Estimated by a model fitted to DFT

crystal, functional, remark, W_sep [J/m2]
hexagonal TaB2 (10-11) on a tetragonal Sn (101) substrate, ML-estimated r²SCAN+rVV10, -, 1.6
R-3m PdCoO2(0001) on P-421c Pd4S(110), ML-estimated r²SCAN+rVV10, -, 3.8
CsCl-type TbMg (110) on a NaCl-type TbN (100) substrate, ML-estimated r²SCAN+rVV10, this method failed a lab check: work of separation, 1.1
monoclinic Nb2Se (100) on a cubic CeO2 (110) substrate, ML-estimated r²SCAN+rVV10, this method failed a lab check: work of separation, 2
cubic NiAl (110) on a tetragonal CoPt (100) substrate, ML-estimated r²SCAN+rVV10, -, 3.5
I-4 BAsO4(100) on Fm-3m SnF3(100), ML-estimated r²SCAN+rVV10, -, 0.4
tetragonal TaO2 (100) on an α-W (110) substrate, ML-estimated r²SCAN+rVV10, -, 2.4
I4/mcm Nb5Ge3(211) on I41/a BaMoO4(101), ML-estimated r²SCAN+rVV10, this method failed a lab check: work of separation, 1.1
P21212 Pd7Se4(010) on I41/amd TiO2(101), ML-estimated r²SCAN+rVV10, this method failed a lab check: work of separation, 0.7
trigonal ZrTe2 (0001) on a tetragonal Sn (101) substrate, ML-estimated r²SCAN+rVV10, -, 0.5
Fm-3m AgCl(100) on Pnma CaZrO3(001), ML-estimated r²SCAN+rVV10, -, 0.7
cubic Ag2O (100) on a cubic GeTe (100) substrate, ML-estimated r²SCAN+rVV10, -, 1.6
cubic Mo3Ga (100) on a cubic Nb3Pt (110) substrate, ML-estimated r²SCAN+rVV10, -, 4.9
P21/m Ta2Se3(10-1) on F-43m InP(110), ML-estimated r²SCAN+rVV10, this method failed a lab check: work of separation, 0.3
hexagonal Hf (10-10) on a hexagonal YGa2 (11-20) substrate, ML-estimated r²SCAN+rVV10, -, 3.1
P63/mmc Ti2AlN(0001) on Pm-3m PrCd(100), ML-estimated r²SCAN+rVV10, -, 2.7
hexagonal Cr2AlC (10-10) on a chalcopyrite MgGeAs2 (110) substrate, ML-estimated r²SCAN+rVV10, this method failed a lab check: work of separation, 1.2
hexagonal Co (0001) on a tetragonal AgTcO4 (112) substrate, ML-estimated r²SCAN+rVV10, this method failed a lab check: work of separation, 1.7
hexagonal NbN (10-12) on a face-centered cubic Pd (110) substrate, ML-estimated r²SCAN+rVV10, -, 4.9
Pm-3m YZn(110) on P3121 GeO2(01-11), ML-estimated r²SCAN+rVV10, this method failed a lab check: work of separation, 3.5
face-centered cubic Ni (111) on a trigonal BaMg2Sb2 (0001) substrate, ML-estimated r²SCAN+rVV10, this method failed a lab check: work of separation, 1.9
cubic LaTe (100) on a rhombohedral Ga2O3 (01-12) substrate, ML-estimated r²SCAN+rVV10, this method failed a lab check: work of separation, 1.5
trigonal Ni2In3 (0001) on an orthorhombic Sr3As4 (010) substrate, ML-estimated r²SCAN+rVV10, this method failed a lab check: work of separation, 1.2
trigonal SrMg2Sb2 (0001) on a rhombohedral MgB9N (0001) substrate, ML-estimated r²SCAN+rVV10, -, 1